Learned estimates of DFT results for possibly hypothetical materials (not calculations).

With ML-r2SCAN+rVV10, we obtain for K2As2S6 [Immm] a predicted E<sub>g</sub> (with SOC) of 1.58 eV.

Calculations on Na<sub>3</sub>AsO<sub>2</sub>S<sub>2</sub> [C2, no. 5] with ML-HSE06 yield a predicted E<sub>g</sub> (with SOC) of 3.96 eV.